These calculated values have been blurred a little, so none is exact

With approximate HSE, we obtain for the Al_Si–F_O center in alpha-quartz silica (P3221, trigonal) a transition level above valence band (0/-2) of 6.91 eV.